Estimated by a model fitted to DFT

Formula  Functional  Remark  Result
Cu3Au(111) on PbWO4(001) (scheelite structure)  estimated r2SCAN+rVV10  this method failed a lab check: a work of adhesion's change between two substrates  reversible work per unit area to separate the interface into two free surfaces 0.7 J/m²
TiRu(111)/Sb2Te(0001) stack  estimated r2SCAN+rVV10  -  work per unit area to separate the interface into two free surfaces 3.3 J/m²
Pd5B2(100)/Ta5B6(010) stack  estimated r2SCAN+rVV10  -  work per unit area to separate the interface into two free surfaces 4.2 J/m²
Rh(111)/NbRh3(100) stack  estimated r2SCAN+rVV10  -  work per unit area to separate the interface into two free surfaces 5.5 J/m²
PtCoO2(01-12)/NiGe(001) stack  estimated r2SCAN+rVV10  -  work per unit area to separate the interface into two free surfaces 2 J/m²
Ti3AlC2(0001)/CsICl2(01-12) stack  estimated r2SCAN+rVV10  this method failed a lab check: work of separation  work per unit area to separate the interface into two free surfaces 3.1 J/m²
CuZn(110) on ZrC(001) (rock salt structure)  estimated r2SCAN+rVV10  this method has passed no lab check, and failed one on pairs that react  reversible work per unit area to separate the interface into two free surfaces 2.3 J/m²
P63/mmc Re(10-10) on P213 CoSi(111)  estimated r2SCAN+rVV10  -  work per unit area to separate the interface into two free surfaces 4.6 J/m²
Zn(0001) bonded to Co2Si-structured Ni2Si(101)  estimated r2SCAN+rVV10  this method has passed no lab check, and failed one on pairs that react  reversible work per unit area to separate the interface into two free surfaces 2.4 J/m²
ZrRu(111)/GaGeTe(0001) stack  estimated r2SCAN+rVV10  this method failed a lab check: work of separation  work per unit area to separate the interface into two free surfaces 1.9 J/m²
CoSi(100)/Ca(100) stack  estimated r2SCAN+rVV10  -  work per unit area to separate the interface into two free surfaces 2.3 J/m²
Ir3Si(101)/TaB(001) stack  estimated r2SCAN+rVV10  -  work per unit area to separate the interface into two free surfaces 5.2 J/m²
MoP(10-10)/CoGa3(001) stack  estimated r2SCAN+rVV10  -  work per unit area to separate the interface into two free surfaces 2.9 J/m²
Nb2AlC(0001)/AlAs(110) stack  estimated r2SCAN+rVV10  this method failed a lab check: work of separation  work per unit area to separate the interface into two free surfaces 2.9 J/m²
I4/m Nb5Te4(100) on Fd-3m La2Zr2O7(110)  estimated r2SCAN+rVV10  this method failed a lab check: work of separation  work per unit area to separate the interface into two free surfaces 1 J/m²
AgMg(110) bonded to B-type pentoxide-structured Ta2O5(110)  estimated r2SCAN+rVV10  this method failed a lab check: a work of adhesion's change between two substrates  reversible work per unit area to separate the interface into two free surfaces 1.3 J/m²
Ta3N5(001)/OsP2(010) stack  estimated r2SCAN+rVV10  -  work per unit area to separate the interface into two free surfaces 1.9 J/m²
Ti3SiC2(0001)/ferroelectric orthorhombic ZrO2(100) stack  estimated r2SCAN+rVV10  this method failed a lab check: work of separation  work per unit area to separate the interface into two free surfaces 3.2 J/m²
BaSiN2(010)/rhombohedral LaAlO3(10-14) stack  estimated r2SCAN+rVV10  -  work per unit area to separate the interface into two free surfaces 0.7 J/m²
TaO2(110)/ZrPtGe(001) stack  estimated r2SCAN+rVV10  -  work per unit area to separate the interface into two free surfaces 2 J/m²
Fm-3m ScS(100) on R-3m KLaO2(0001)  estimated r2SCAN+rVV10  this method failed a lab check: work of separation  work per unit area to separate the interface into two free surfaces 0.2 J/m²
MgB4(100)/Mg2Si(111) stack  estimated r2SCAN+rVV10  -  work per unit area to separate the interface into two free surfaces 1.3 J/m²
YAg(110)/LaGa2(0001) stack  estimated r2SCAN+rVV10  -  work per unit area to separate the interface into two free surfaces 2.6 J/m²
Fm-3m YH2(111) on Cmcm SnSe(111)  estimated r2SCAN+rVV10  this method failed a lab check: work of separation  work per unit area to separate the interface into two free surfaces 1.3 J/m²